ML-HSE06 with spin–orbit coupling gives the ZnS₀.₁₈₇₅Te₀.₈₁₂₅/In₀.₇₅Ga₀.₂₅As heterojunction, pseudomorphic on InP(001) (remark: this method failed a lab check) a valence band offset (ZnS₀.₁₈₇₅Te₀.₈₁₂₅ relative to In₀.₇₅Ga₀.₂₅As) of -0.16 eV.
ML-HSE06 with spin–orbit coupling predicts that the InSb/In₀.₈₇₅Ga₀.₁₂₅Sb heterojunction, pseudomorphic on InSb(110) (remark: this method failed a lab check) has a valence band offset (InSb relative to In₀.₈₇₅Ga₀.₁₂₅Sb) of -0.01 eV.
ML-HSE06 with spin–orbit coupling gives the InAs₀.₅Sb₀.₅/Al₀.₂₅Ga₀.₇₅Sb heterojunction, pseudomorphic on InAs₀.₉₃₇₅Sb₀.₀₆₂₅(001) (remark: this method failed a lab check) a valence band offset (InAs₀.₅Sb₀.₅ relative to Al₀.₂₅Ga₀.₇₅Sb) of -0.01 eV.
ML-HSE06 with spin–orbit coupling gives the AlSb/Al₀.₂₅Ga₀.₇₅Sb heterojunction, pseudomorphic on GaSb(001) (remark: this method failed a lab check) a valence band offset (AlSb relative to Al₀.₂₅Ga₀.₇₅Sb) of -0.34 eV.
ML-HSE06 with spin–orbit coupling predicts that the GaAs₀.₈₇₅Sb₀.₁₂₅/Al₀.₀₆₂₅Ga₀.₉₃₇₅As₀.₈₇₅Sb₀.₁₂₅ heterojunction, pseudomorphic on In₀.₄₇Al₀.₅₃As(001) (remark: this method failed a lab check) has a valence band offset (GaAs₀.₈₇₅Sb₀.₁₂₅ relative to Al₀.₀₆₂₅Ga₀.₉₃₇₅As₀.₈₇₅Sb₀.₁₂₅) of 0.04 eV.
ML-HSE06 with spin–orbit coupling gives the Si₀.₄₀₆₂₅Ge₀.₅₉₃₇₅/Si₀.₉₃₇₅Sn₀.₀₆₂₅ heterojunction, pseudomorphic on Si₀.₅Ge₀.₅(001) (remark: this method failed a lab check) a valence band offset (Si₀.₄₀₆₂₅Ge₀.₅₉₃₇₅ relative to Si₀.₉₃₇₅Sn₀.₀₆₂₅) of 0.29 eV.
ML-HSE06 with spin–orbit coupling gives the Si₀.₆₅₆₂₅Ge₀.₂₁₈₇₅Sn₀.₁₂₅/Ge heterojunction, pseudomorphic on Si₀.₅₆₂₅Ge₀.₄₃₇₅(001) (remark: this method failed a lab check) a valence band offset (Si₀.₆₅₆₂₅Ge₀.₂₁₈₇₅Sn₀.₁₂₅ relative to Ge) of -0.38 eV.
ML-HSE06 with spin–orbit coupling gives the Zn₀.₇₅Mg₀.₂₅Se/Al₀.₉₃₇₅Ga₀.₀₆₂₅As₀.₆₂₅P₀.₃₇₅ heterojunction, pseudomorphic on InP(001) (remark: this method failed a lab check) a valence band offset (Zn₀.₇₅Mg₀.₂₅Se relative to Al₀.₉₃₇₅Ga₀.₀₆₂₅As₀.₆₂₅P₀.₃₇₅) of -0.63 eV.
ML-HSE06 with spin–orbit coupling predicts that Si0.125Ge0.875/Al0.6875Ga0.3125As on GaAs(001) (remark: this method failed a lab check) has a valence band offset (Si₀.₁₂₅Ge₀.₈₇₅ relative to Al₀.₆₈₇₅Ga₀.₃₁₂₅As) of 0.93 eV.
ML-HSE06 with spin–orbit coupling predicts that In0.625Al0.375P/Ge0.96875Sn0.03125 on GaAs(001) (remark: this method failed a lab check) has a valence band offset (In₀.₆₂₅Al₀.₃₇₅P relative to Ge₀.₉₆₈₇₅Sn₀.₀₃₁₂₅) of -1.21 eV.
ML-HSE06 with spin–orbit coupling predicts that the InAs₀.₄₃₇₅P₀.₅₆₂₅/In₀.₀₆₂₅Al₀.₉₃₇₅As₀.₅Sb₀.₅ heterojunction, pseudomorphic on GaAs(001) (remark: this method failed a lab check) has a valence band offset (InAs₀.₄₃₇₅P₀.₅₆₂₅ relative to In₀.₀₆₂₅Al₀.₉₃₇₅As₀.₅Sb₀.₅) of -0.26 eV.
ML-HSE06 with spin–orbit coupling predicts that the In₀.₅Ga₀.₅P/GaAs₀.₇₅P₀.₂₅ heterojunction, pseudomorphic on InP(001) (remark: this method failed a lab check) has a valence band offset (In₀.₅Ga₀.₅P relative to GaAs₀.₇₅P₀.₂₅) of -0.39 eV.
ML-HSE06 with spin–orbit coupling predicts that In0.25Ga0.75As0.1875Sb0.8125/InAs on GaSb(110) (remark: this method failed a lab check) has a valence band offset (In₀.₂₅Ga₀.₇₅As₀.₁₈₇₅Sb₀.₈₁₂₅ relative to InAs) of 0.56 eV.
ML-HSE06 with spin–orbit coupling gives InAs0.625P0.375/In0.9375Al0.0625As0.6875Sb0.3125 on Zn0.5Cd0.5Se(001) (remark: this method failed a lab check) a valence band offset (InAs₀.₆₂₅P₀.₃₇₅ relative to In₀.₉₃₇₅Al₀.₀₆₂₅As₀.₆₈₇₅Sb₀.₃₁₂₅) of -0.58 eV.
ML-HSE06 with spin–orbit coupling predicts that Al0.9375Ga0.0625N/In0.25Al0.4375Ga0.3125N on GaN(0001) (remark: this method failed a lab check) has a valence band offset (Al₀.₉₃₇₅Ga₀.₀₆₂₅N relative to In₀.₂₅Al₀.₄₃₇₅Ga₀.₃₁₂₅N) of -0.50 eV.
ML-HSE06 with spin–orbit coupling gives Al0.125Ga0.875N/In0.3125Al0.6875N on AlN(0001) (remark: this method failed a lab check) a valence band offset (Al₀.₁₂₅Ga₀.₈₇₅N relative to In₀.₃₁₂₅Al₀.₆₈₇₅N) of -0.15 eV.
ML-HSE06 with spin–orbit coupling predicts that the GaAs₀.₄₃₇₅Sb₀.₅₆₂₅/In₀.₆₈₇₅Al₀.₀₆₂₅Ga₀.₂₅P heterojunction, pseudomorphic on GaSb(110) (remark: this method failed a lab check) has a valence band offset (GaAs₀.₄₃₇₅Sb₀.₅₆₂₅ relative to In₀.₆₈₇₅Al₀.₀₆₂₅Ga₀.₂₅P) of 0.63 eV.
ML-HSE06 with spin–orbit coupling gives the Si₀.₀₉₃₇₅Ge₀.₈₄₃₇₅Sn₀.₀₆₂₅/Ge heterojunction, pseudomorphic on Si₀.₇₅Ge₀.₂₅(001) (remark: this method failed a lab check) a valence band offset (Si₀.₀₉₃₇₅Ge₀.₈₄₃₇₅Sn₀.₀₆₂₅ relative to Ge) of 0.04 eV.
ML-HSE06 with spin–orbit coupling gives In0.5625Ga0.4375As/Cd0.125Mg0.875Se on InP(001) (remark: this method failed a lab check) a valence band offset (In₀.₅₆₂₅Ga₀.₄₃₇₅As relative to Cd₀.₁₂₅Mg₀.₈₇₅Se) of 1.63 eV.
ML-HSE06 with spin–orbit coupling gives the AlAs₀.₄₃₇₅P₀.₅₆₂₅/In₀.₆₂₅Al₀.₃₇₅As₀.₄₃₇₅P₀.₅₆₂₅ heterojunction, pseudomorphic on GaAs(001) (remark: this method failed a lab check) a valence band offset (AlAs₀.₄₃₇₅P₀.₅₆₂₅ relative to In₀.₆₂₅Al₀.₃₇₅As₀.₄₃₇₅P₀.₅₆₂₅) of -0.43 eV.
ML-HSE06 with spin–orbit coupling gives the MgS₀.₄₃₇₅Se₀.₅₆₂₅/In₀.₁₂₅Al₀.₈₇₅P heterojunction, pseudomorphic on GaAs₀.₆₈₇₅Sb₀.₃₁₂₅(110) (remark: this method failed a lab check) a valence band offset (MgS₀.₄₃₇₅Se₀.₅₆₂₅ relative to In₀.₁₂₅Al₀.₈₇₅P) of -1.49 eV.
ML-HSE06 with spin–orbit coupling predicts that the In₀.₆₈₇₅Al₀.₃₁₂₅P/In₀.₈₁₂₅Al₀.₁₈₇₅As₀.₄₃₇₅P₀.₅₆₂₅ heterojunction, pseudomorphic on In₀.₃₇₅Al₀.₆₂₅As(001) (remark: this method failed a lab check) has a valence band offset (In₀.₆₈₇₅Al₀.₃₁₂₅P relative to In₀.₈₁₂₅Al₀.₁₈₇₅As₀.₄₃₇₅P₀.₅₆₂₅) of -0.28 eV.
ML-HSE06 with spin–orbit coupling gives GaSb/In0.375Al0.1875Ga0.4375Sb on InAs(110) (remark: this method failed a lab check) a valence band offset (GaSb relative to In₀.₃₇₅Al₀.₁₈₇₅Ga₀.₄₃₇₅Sb) of -0.08 eV.
ML-HSE06 with spin–orbit coupling gives In0.875Ga0.125As0.4375P0.5625/AlAs0.3125Sb0.6875 on InP(001) (remark: this method failed a lab check) a valence band offset (In₀.₈₇₅Ga₀.₁₂₅As₀.₄₃₇₅P₀.₅₆₂₅ relative to AlAs₀.₃₁₂₅Sb₀.₆₈₇₅) of -0.41 eV.
ML-HSE06 with spin–orbit coupling gives the Si₀.₇₁₈₇₅Ge₀.₂₅Sn₀.₀₃₁₂₅/Si₀.₉₃₇₅Sn₀.₀₆₂₅ heterojunction, pseudomorphic on Si₀.₂₅Ge₀.₇₅(001) (remark: this method failed a lab check) a valence band offset (Si₀.₇₁₈₇₅Ge₀.₂₅Sn₀.₀₃₁₂₅ relative to Si₀.₉₃₇₅Sn₀.₀₆₂₅) of 0.08 eV.
ML-HSE06 with spin–orbit coupling gives the AlAs/Zn₀.₈₁₂₅Cd₀.₁₈₇₅Se heterojunction, pseudomorphic on In₀.₇₅Al₀.₂₅As(001) (remark: this method failed a lab check) a valence band offset (AlAs relative to Zn₀.₈₁₂₅Cd₀.₁₈₇₅Se) of 0.43 eV.
ML-HSE06 with spin–orbit coupling predicts that the GaAs₀.₃₇₅P₀.₆₂₅/Al₀.₁₈₇₅Ga₀.₈₁₂₅As heterojunction, pseudomorphic on AlAs(001) (remark: this method failed a lab check) has a valence band offset (GaAs₀.₃₇₅P₀.₆₂₅ relative to Al₀.₁₈₇₅Ga₀.₈₁₂₅As) of -0.04 eV.
ML-HSE06 with spin–orbit coupling predicts that the Si₀.₀₉₃₇₅Ge₀.₉₀₆₂₅/Si₀.₈₇₅Ge₀.₀₉₃₇₅Sn₀.₀₃₁₂₅ heterojunction, pseudomorphic on Ge(001) (remark: this method failed a lab check) has a valence band offset (Si₀.₀₉₃₇₅Ge₀.₉₀₆₂₅ relative to Si₀.₈₇₅Ge₀.₀₉₃₇₅Sn₀.₀₃₁₂₅) of 0.38 eV.
ML-HSE06 with spin–orbit coupling predicts that the Zn₀.₅₆₂₅Cd₀.₄₃₇₅Se/GaP₀.₉₃₇₅Sb₀.₀₆₂₅ heterojunction, pseudomorphic on GaAs(001) (remark: this method failed a lab check) has a valence band offset (Zn₀.₅₆₂₅Cd₀.₄₃₇₅Se relative to GaP₀.₉₃₇₅Sb₀.₀₆₂₅) of -0.59 eV.
ML-HSE06 with spin–orbit coupling gives the Al₀.₁₈₇₅Ga₀.₈₁₂₅Sb/InP heterojunction, pseudomorphic on AlAs₀.₈₇₅Sb₀.₁₂₅(001) (remark: this method failed a lab check) a valence band offset (Al₀.₁₈₇₅Ga₀.₈₁₂₅Sb relative to InP) of 1.29 eV.
ML-HSE06 with spin–orbit coupling gives the Si₀.₇₁₈₇₅Ge₀.₁₅₆₂₅Sn₀.₁₂₅/Si₀.₅₉₃₇₅Ge₀.₂₈₁₂₅Sn₀.₁₂₅ heterojunction, pseudomorphic on Ge(110) (remark: this method failed a lab check) a valence band offset (Si₀.₇₁₈₇₅Ge₀.₁₅₆₂₅Sn₀.₁₂₅ relative to Si₀.₅₉₃₇₅Ge₀.₂₈₁₂₅Sn₀.₁₂₅) of -0.07 eV.
ML-HSE06 with spin–orbit coupling predicts that the MgS₀.₃₁₂₅Se₀.₁₈₇₅Te₀.₅/Al₀.₇₅Ga₀.₂₅As₀.₈₇₅P₀.₁₂₅ heterojunction, pseudomorphic on GaP(001) (remark: this method failed a lab check) has a valence band offset (MgS₀.₃₁₂₅Se₀.₁₈₇₅Te₀.₅ relative to Al₀.₇₅Ga₀.₂₅As₀.₈₇₅P₀.₁₂₅) of -0.26 eV.